Machine-learning estimates, not calculations

compound, theory, remark, work of separation [J/m2]
LiGa(100)/Mo(100), ML-r²SCAN+rVV10, -, 3.8
VN(100)/VP(10-10), ML-r²SCAN+rVV10, -, 1.1
P4/mmm FeNi(101) on P63/mmc Ti3Al(0001), ML-r²SCAN+rVV10, -, 4.4
ZrW2(110)/LaTaO4(100), ML-r²SCAN+rVV10, this method failed a lab check: work of separation, 2.1
YPO4(100) with a Be(0001) overlayer, ML-r²SCAN+rVV10, this method failed a lab check: a work of adhesion's change between two substrates, 0.7
Pd(110)/Rb2Te(110), ML-r²SCAN+rVV10, this method failed a lab check: work of separation, 1.2
PrMg(100)/LaZn(111), ML-r²SCAN+rVV10, -, 1.9
Pd7Se2(001)/PdGa(100), ML-r²SCAN+rVV10, -, 2.6
Cmcm NbB(001) on I41/amd Mo2N(001), ML-r²SCAN+rVV10, -, 4.1
Cu(111) on La2O3(0001) (A-type sesquioxide structure), ML-r²SCAN+rVV10, this method failed a lab check: a work of adhesion's change between two substrates, 0.9
Fe4N(100)/SmSF(001), ML-r²SCAN+rVV10, this method failed a lab check: work of separation, 2.4
Pm-3m TmIn3(111) on P63/mmc Lu(0001), ML-r²SCAN+rVV10, -, 2.4
ZrS2(0001)/La2Pd2O5(100), ML-r²SCAN+rVV10, -, 0.4
Sc(0001) on Ta-ended TaN(0001) (ε-TaN structure), ML-r²SCAN+rVV10, "this method has passed no lab check, and failed one on pairs that react", 4.3
TiAlN2(001) [rock salt (100)]/CaO(100), ML-r²SCAN+rVV10, this method failed a lab check: work of separation, 1.3
NiAl(110) on Ti-ended Ti3AlC2(0001) (312 MAX structure), ML-r²SCAN+rVV10, "this method has passed no lab check, and failed one on pairs that react", 4.1